Task: estimate the ML-r2SCAN result for SnIn2Ir3Sc3 in Amm2, orthorhombic.
Answer: cohesive energy per atom with spin-orbit coupling (SOC) 5.07 eV atom⁻¹

Task: estimate the ML-r2SCAN result for YCuSr4O8 in Cmmm, orthorhombic.
Answer: E(lowest non-FM order) − E(FM) -6 meV per magnetic atom

Task: estimate the ML-r²SCAN+rVV10 shifted to the HSE06 gap result for Na2MnSn2Se6 in C2/m.
Answer: theoretical maximum power conversion efficiency of a 0.5 μm thick solar cell from direct absorption 21.9 %

Task: estimate the ML-r²SCAN+U result for VCaO3 in Cmcm, orthorhombic (at T = 300 K).
Answer: percentage of the inverse lifetime of heat-carrying phonons due to four-phonon collisions 13.5